Machine-learning estimates, not calculations

formula & space group & system & functional & binding energy of the 0 complex [eV] \\
\hline
wurtzite GaN & P63mc & Y_Ga substitution beside C in place of one N atom & estimated HSE06 & 0.18 \\